Machine-learning estimates, not calculations

We ran estimated r²SCAN+rVV10 on Fm-3m Pb(100) on Pm-3n Mo3Ga(111) and found that its work of separation is 2.49 J/m².

We ran estimated r²SCAN+rVV10 on a hcp Lu(0001)/hexagonal MoTe2(0001) stack (remark: this method failed a lab check: work of separation) and found that its work of separation is 1.95 J/m².

We ran estimated r²SCAN+rVV10 on an orthorhombic Y3Ge5(010)/trigonal NiTe2(0001) stack and found that its work of separation is 1.06 J/m².

When a hexagonal Ti(10-10)/cubic Ba3SnO(111) stack is calculated with estimated r²SCAN+rVV10, the work of separation is 2.25 J/m².

When a hexagonal NiSb(10-10)/cubic SrTl(111) stack is calculated with estimated r²SCAN+rVV10, the work of separation is 1.74 J/m².

We ran estimated r²SCAN+rVV10 on P4/nmm Ta2Se(001) on P42/mnm SnO2(110) (remark: this method failed a lab check: work of separation) and found that its work of separation is 0.64 J/m².

We ran estimated r²SCAN+rVV10 on Fm-3m Cu(110) on F-43m NbFeSb(110) (remark: this method failed a lab check: work of separation) and found that its work of separation is 3.09 J/m².

We ran estimated r²SCAN+rVV10 on a marcasite-type CuSe2(101)/CsCl-type TmTl(110) stack and found that its work of separation is 2.21 J/m².